Ni5Se2 (C2/c), (100) surface by ML-r²SCAN => adsorption energy E_ads of H at the r2SCAN level -0.30 eV
CsGaC7Sb2 (C2/m), (001) surface by ML-r²SCAN => work function φ 2.52 eV
KF(H2O)2 in bilayer form by ML-r2SCAN+rVV10 (remark: this method failed a lab check) => ideal work of separation 0.563 J/m^2
C6H5K2NaO7(0 0 1) surface (P-1) by ML-r2SCAN+rVV10 => surface energy per unit area 0.29 J/m^2
vanadium gallium ruthenium oxide (V3Ga4Ru5O24) (C2/m), (1 0 0)-oriented surface by ML-r²SCAN => surface energy per unit area 0.89 J/m^2
indium tin antimonide (InSnSb) (P63mc), (11-23)-oriented surface by ML-r²SCAN => surface energy per unit area 0.42 J/m^2
Sn4H20ReN4Te2 (C2/c) by ML-r2SCAN+rVV10 => conduction-band effective mass 1.71 mₑ
Li5AlO4 (Pbca), Si on Al's site, in the growth that favours it most by ML-r2SCAN with HSE06 band edges (remark: further charges may be stable) => formation energy with the Fermi level at midgap -0.70 eV
Ba2GdNbO6 (P4/nbm) by ML-HSE => estimated Eg 4.11 eV
barium lead germanide (Ba3Pb4Ge2) (P-3m1), (10-13)-oriented surface by ML-r²SCAN => work function φ 3.29 eV
Sr6Al23 (Fm-3m) by ML-r²SCAN => electron-phonon resistivity at 300 K 41.1 μΩ·cm
CrPd2Pt8 intermetallic (C2/m), (1 1 2)-oriented surface by ML-RPBE => RPBE-calculated carbon adsorption energy ΔE_C* 1.93 eV